Surrogate-model predictions

InP, interstitial lithium atom paired with a gallium-on-phosphorus substitution by ML-HSE → Eb (> 0 is attractive) for Fermi energy at the valence band edge -0.22 eV
tetragonal OSn (P4/nmm), tungsten diffusing interstitially, q=+6 by ML-predicted r²SCAN → migration barrier 1.62 eV
cubic O3Y2, interstitial vanadium atom paired with an interstitial fluorine atom by ML-estimated HSE → Eb (> 0 is attractive) for F_{i}[-] + vanadium_{i}[3+] → (F_{i}-vanadium_{i})[2+] 1.17 eV
ordered Hf0.5Zr0.5O2 (Pc), interstitial cobalt atom paired with a lanthanum-on-zirconium substitution, long-range-ordered alloy by ML-estimated HSE (remark: shallow levels aren't counted) → transition level ε(+/0) measured from the VBM 2.87 eV
molybdenite (MoS2) (P63/mmc), phosphorus-on-sulfur substitution paired with a germanium-on-molybdenum substitution by ML-estimated HSE (remark: shallow levels aren't counted) → transition level ε(2-/3-) measured from the VBM 1.42 eV
GaSb, rhenium-on-gallium substitution paired with a magnesium-on-gallium substitution by surrogate HSE → Eb (> 0 is attractive) for Mg_{Ga}[-] + Re_{Ga}[0] → (Mg_{Ga}-Re_{Ga})[-] 0.08 eV
monoclinic HfO2 (P21/c), Ta on Hf's site next to Ti on Hf's site by ML-HSE (remark: shallow levels aren't counted) → transition level ε(0/-) measured from the VBM 4.78 eV
anatase TiO2 (I41/amd), Nb on Ti's site next to Si on Ti's site by ML-HSE → Eb (> 0 is attractive) for Nb_{Ti}[+] + Si_{Ti}[+] → (Nb_{Ti}-Si_{Ti})[2+] 0.01 eV
InGaAs2 (P-4m2), Mn migration by the interstitial mechanism, ordered zinc-blende, charge +1 by surrogate r²SCAN → migration barrier 0.43 eV
SiC (F-43m), Mn migration by the vacancy mechanism, 3C, on Si's site, paired with a vacancy of Si, charge +1 by ML-predicted HSE → migration barrier 6.37 eV
beta-Ga2O3 (C2/m), Ge on Ga's site next to interstitial vanadium (V, which isn't a vacancy) by estimated HSE → Eb (> 0 is attractive) for Ge_{Ga}[+] + vanadium_{i}[2+] → (Ge_{Ga}-vanadium_{i})[3+] -0.79 eV
Si, interstitial chlorine atom paired with boron at a substitutional site by surrogate HSE → Eb (> 0 is attractive) for neutral defects 1.84 eV
monoclinic O2Zr (P21/c), interstitial manganese atom paired with a hafnium-on-zirconium substitution by estimated HSE → Eb (> 0 is attractive) for neutral defects 0.04 eV
wurtzite AlN (P63mc), interstitial Co next to interstitial O by ML-HSE → Eb (> 0 is attractive) for Fermi energy at mid-gap 1.21 eV
TiC (Fm-3m), P migration by the vacancy mechanism, rock-salt, on C's site, paired with a vacancy of C by ML-estimated r²SCAN → migration barrier 4.42 eV
α-quartz O2Si (P3221), lithium-on-silicon substitution paired with an arsenic-on-oxygen substitution by ML-HSE → Eb (> 0 is attractive) for neutral defects 7.44 eV
α-quartz GeO2 (P3121), zinc-on-germanium substitution paired with a tellurium-on-oxygen substitution by ML-estimated HSE (remark: shallow levels aren't counted) → transition level ε(2+/+) measured from the VBM 1.84 eV
α-Al2O3, indium-on-aluminum substitution paired with a germanium-on-aluminum substitution by ML-HSE (remark: shallow levels aren't counted) → transition level ε(-/3-) measured from the VBM 7.67 eV
GaN, zirconium-on-gallium substitution paired with an aluminum-on-gallium substitution by estimated HSE → Eb (> 0 is attractive) for Al_{Ga}[0] + Zr_{Ga}[+] → (Al_{Ga}-Zr_{Ga})[+] 0.01 eV
2H-Se2W (P63/mmc), sodium-on-tungsten substitution paired with a molybdenum-on-tungsten substitution by ML-estimated HSE → Eb (> 0 is attractive) for neutral defects 0.14 eV
CaF2 (Fm-3m), Sc on Ca's site next to interstitial H by surrogate HSE (remark: shallow levels aren't counted) → transition level ε(0/-) measured from the VBM 9.17 eV
Ru, diffusion of the S_{Ru}-V_{Ru} complex by ML-predicted r²SCAN → migration barrier 1.75 eV
N2OSi2 (Cmc21), interstitial vanadium atom paired with an oxygen vacancy by ML-HSE (remark: shallow levels aren't counted) → transition level ε(+/0) measured from the VBM 3.95 eV
beta-N4Si3 (P63/m), interstitial vanadium atom paired with an indium-on-silicon substitution by ML-HSE → Eb (> 0 is attractive) for neutral defects 4.2 eV